Task: estimate the ML model of the study of a defect (r2SCAN+rVV10, against HSE06's band edges) result for interstitial F in HgS (P3221) (remark: further charges may be stable).
Answer: energy of formation of the defect with the Fermi energy at the gap centre, in the growth limit that favours it 0.92 eV

Task: estimate the ML-r2SCAN+rVV10 with HSE06 band edges result for a Ba-for-Ca substitution in orthorhombic CaYCuTeSe2 (Cmcm, No. 63) (growth conditions giving the lowest defect formation energy) (remark: further charges may be stable).
Answer: ΔHf (EF = E_VBM + Eg/2) 0.22 eV

Q: What does ML-r2SCAN with HSE06 band edges give for Pt on Ag's site in AgCuAl2S4 (I-42m) (in the growth that favours it most) (remark: further charges may be stable)?
A: The ΔHf (EF = E_VBM + Eg/2) is 1.46 eV.

Task: estimate the ML-r2SCAN with HSE06 band edges result for a La-for-Ba substitution in orthorhombic BaBr2 (Pnma, No. 62) (growth conditions giving the lowest defect formation energy) (remark: further charges may be stable).
Answer: ΔHf (EF = E_VBM + Eg/2) -1.00 eV

Q: What does ML-r2SCAN with HSE06 band edges give for a Zn-for-Ca substitution in orthorhombic CaMgGe (Pnma, No. 62) (growth conditions giving the lowest defect formation energy) (remark: further charges may be stable)?
A: The ΔHf (EF = E_VBM + Eg/2) is 1.03 eV.

Q: What does ML-r2SCAN with HSE06 band edges give for a F-for-Se substitution in cubic ZnSe (F-43m, No. 216) (growth conditions giving the lowest defect formation energy) (remark: further charges may be stable)?
A: The ΔHf (EF = E_VBM + Eg/2) is 1.14 eV.

Task: estimate the ML-r2SCAN+rVV10 with HSE06 band edges result for a Te antisite on the Hg site in tetragonal HgSr3Te4 (P-4m2, No. 115) (growth conditions giving the lowest defect formation energy) (remark: further charges may be stable).
Answer: ΔHf (EF = E_VBM + Eg/2) 1.23 eV

Task: estimate the ML-r2SCAN with HSE06 band edges result for a H interstitial in cubic ZnBe3Se4 (P-43m, No. 215) (growth conditions giving the lowest defect formation energy) (remark: further charges may be stable).
Answer: ΔHf (EF = E_VBM + Eg/2) 2.26 eV

Q: What does ML-r2SCAN with HSE06 band edges give for a Cd vacancy in monoclinic CdSiO3 (C2/c, No. 15) (growth conditions giving the lowest defect formation energy) (remark: further charges may be stable)?
A: The ΔHf (EF = E_VBM + Eg/2) is 2.75 eV.

Task: estimate the ML-r2SCAN with HSE06 band edges result for Y on Ba's site in BaTaF7 (Pa-3) (in the growth that favours it most) (remark: further charges may be stable).
Answer: ΔHf (EF = E_VBM + Eg/2) -1.41 eV

Task: estimate the ML model of the study of a defect (r2SCAN, against HSE06's band edges) result for a Te vacancy in orthorhombic Ca2Gd5Sc3Te8O6 (Pna21, No. 33) (remark: further charges may be stable).
Answer: energy of formation of the defect with the Fermi energy at the gap centre, in the growth limit that favours it 1.06 eV

Q: What does ML-r2SCAN+rVV10 with HSE06 band edges give for a Pd-for-Hg substitution in cinnabar-type HgTe (growth conditions giving the lowest defect formation energy) (remark: further charges may be stable)?
A: The ΔHf (EF = E_VBM + Eg/2) is 0.69 eV.